Estimates, from a fitted model

Columns: ML-estimated electron affinity χ [eV]; ML-estimated band gap [eV]
Rb2TlSe6As3 is 3.13, 1.6
TeF6 is 4.94, 6.9
Sr2CaO3 is 0.50, 6.0
EuFeCu2GeS5 is 4.06, 1.9